a-Ge₄₇Se₂₈Si₁₅S₁₀ | ML-HSE06 (remark: a learned potential made the glass) | predicted bandgap without tail states: 1.7 eV
amorphous Ge36Si12Se38Te14 | ML-HSE06 (remark: a learned potential made the glass) | predicted bandgap without tail states: 1.8 eV
amorphous La₂O₃-doped Ga₂O₃ (20 mol% La₂O₃) | ML-HSE06 (remark: a learned potential made the glass) | predicted energy gap including band tails: 4.5 eV
a-S₇₁Ge₁₆As₁₃ | ML-r²SCAN+D3 (remark: a learned potential made the glass) | predicted bandgap without tail states: 2.4 eV
a-Ge₃₀As₂₈Se₂₈Ga₁₄ | ML-r²SCAN+D3 (remark: a learned potential made the glass) | predicted bandgap without tail states: 1.4 eV
amorphous Si85Ta15 oxynitride with 37% N | ML-r²SCAN (remark: a learned potential made the glass) | predicted energy gap including band tails: 2.4 eV
amorphous Ge41Si11Se48 | ML-HSE06 (remark: a learned potential made the glass) | predicted bandgap without tail states: 1.9 eV
amorphous Si96Sr4 oxide | ML-HSE06 (remark: a learned potential made the glass) | predicted energy gap including band tails: 5.9 eV